Estimates, from a fitted model

compound | ML-estimated fundamental band gap [electron volts]
Sr4MgB4H6C2O18 = 6.38
Hg0.2Zn2.8CdSe4 = 2.01
Pb4SnGa4S12 = 2.10
OsAlS = 1.05
K2SCl6 = 2.53
Ti3S3N2 = 0.80
Fm-3m La0.9Nd0.1N = 1.41
B0.13Ge0.87N = 3.10
Nb2HgP2O11 = 3.33
P4/ncc Tl4PbO3 = 1.39
Li2GeO2.8N1.2 = 5.15
Li1.75Ag0.25MnO3 = 1.81
Ag1.78Cu1.22TaO4 = 2.09
SrZr(PO4)2 = 5.73
SrCu3Zn3Ge7O21 = 3.04
RbMg0.02Ge0.98I3 = 1.66